Surrogate-model predictions

compound, method, separation work [J m⁻²]
P6222 NbSi2(0001) on Pnma TiB(210), ML-r2SCAN+rVV10, 4.5
Pnma PbBr2(001) on Pnma TlAgTe(100), ML-r2SCAN+rVV10, 0.47